Estimates, from a fitted model

# ML-estimated average volume per atom [Å³]; ML-estimated formation enthalpy [eV/atom]; ML-estimated bulk modulus [GPa]
LaH₄S₂NO₈ 11.07 -1.66 44.9
Cs3S4 35.7 -1.07 14.4
NaNbZnO₄ 12.41 -2.45 97
Re₅Sb₃ 17.47 0.11 195
Gd₃FeO₇ 12.80 -3.11 151
SbAg₄IF₁₀ 15.85 -1.60 36.9
B₆Cr₂Mg 8.28 -0.35 201
GdSiAu 20.4 -0.83 100
RbBi(SeO₃)₂ 17.14 -1.25 30.0
Tl₂GeAs₂S₆ 25.3 -0.32 22.5
Er₂O₁₀Sb₄Zn 15.33 -2.25 69
cubic TiRhGa [F4̄3m] 15.07 -0.72 163
Rb₁.₉₂K₀.₀₈B₃SbO₈ 13.44 -2.37 54
NaCs2VH6 17.39 -0.28 19.6
Dy₂Ti 26.5 -0.03 51
Sr₃SbOs₂O₉ 12.99 -2.15 158